Learned estimates of DFT results for known or invented materials (not simulated directly):

Calculations on Mg2Cu3Zn6 (C2/m, No. 12) with ML-DFT-r2SCAN yield a reflectance at the dip of 70.6 %.

Calculations on Na2ZrF6 (C2, No. 5) with ML-r2SCAN shifted to the HSE06 gap yield a n(589 nm) of 1.48.

With ML-r2SCAN+rVV10, we obtain for La2CaHf2 (R-3m, No. 166) an estimated E_g (with SOC) of 0.00 eV.

Calculations on C21H17ClFTa3O2 (P1) with ML-r2SCAN+rVV10 shifted to the HSE06 gap yield a Δn(λ → ∞) of 0.169.